Machine-learning estimates, not calculations

{"formula": "diamond", "case": "P_C-Y_C pair", "xc": "ML-predicted HSE06", "remark": "shallow levels aren't counted", "transition level for +2/+1 relative to the VBM [eV]": 1.14}